amorphous Si82Ge18 oxide
functional: ML-r²SCAN with HSE06's shift
remark: a learned potential made the glass; this method failed a lab check
predicted optical band gap E_g from the Tauc plot: 6.25 eV

melt-quenched amorphous 58Ta₂O₅–20.5Al₂O₃–21.4HfO₂ (mol%)
functional: ML-r²SCAN with HSE06's shift
remark: a learned potential made the glass; this method failed a lab check
predicted optical band gap E_g from the Tauc plot: 4.80 eV

amorphous La46Al28Zr26 oxide
functional: ML-r²SCAN with HSE06's shift
remark: a learned potential made the glass; this method failed a lab check
predicted optical band gap E_g from the Tauc plot: 5.41 eV

melt-quenched amorphous Al₀.₈₇Sr₀.₁₃O₀.₈₅₇N₀.₃₈₅
functional: ML-r²SCAN with HSE06's shift
remark: a learned potential made the glass; this method failed a lab check
predicted optical band gap E_g from the Tauc plot: 4.37 eV